Properties predicted by machine learning for possibly hypothetical materials (not simulated directly)

| formula | space group | system | method | remark | transition level above valence band (0/-1) [eV] |
|---|---|---|---|---|---|
| Tb2ZnS4 | Pnma | Pd on Tb's site | ML-HSE06 | further charges may be stable; 4f levels left out | 0.93 |
| Sc2O3 | Ia-3 | N on O's site | ML-DD-RSH-CAM | further charges may be stable | 3.26 |
| Na3Ag3W2O6F6 | No. 148 | S_{F} | ML-DD-RSH-CAM | further charges may be stable | 2.78 |
| Ca2AlO2N | No. 36 | V_{Ca} | ML-HSE06 | further charges may be stable | 1.00 |
| SrGaAlS4 | No. 125 | Mn_{Al} | ML-r2SCAN with HSE06 band edges | further charges may be stable | 1.59 |
| LiGeSe2 | No. 2 | N_{Se} | ML-HSE06 | further charges may be stable | 0.63 |
| MgCdO2 | No. 8 | N_{O} | ML-r2SCAN with HSE06 band edges | further charges may be stable | 2.14 |
| Ge4S5 | Cmcm | S vacancy | ML-DD-RSH-CAM | further charges may be stable | 1.09 |
| MgCdGe2Sb4 | No. 82 | Li_{Cd} | ML-r2SCAN+rVV10 with HSE06 band edges | further charges may be stable | 0.01 |
| YSiS3 | No. 14 | P_{S} | ML-r2SCAN+rVV10 with HSE06 band edges | further charges may be stable | 1.17 |
| YPSe3S | P-1 | Fe on Y's site | ML-r2SCAN+rVV10 with HSE06 band edges | further charges may be stable | 1.23 |
| dibarium magnesium disilicate | No. 15 | Cl_{O} | ML-r2SCAN with HSE06 band edges | further charges may be stable | 5.09 |